A fitted model's guesses for real and hypothetical materials (not calculations):

With ML-r²SCAN+U, we obtain for the (1-10) face of barium fluosilicate (BaSiF6) (space group P-1) (from the bulk band edges) an ionization potential (IP) of 9.4 eV.